compound	theory	remark	work of separation [J/m²]
NbB(010)/WSe2(0001)	ML-r2SCAN+rVV10	this method failed a lab check	1.50
MgH2(100)/FeRh(111)	ML-r2SCAN+rVV10	this method failed a lab check	2.21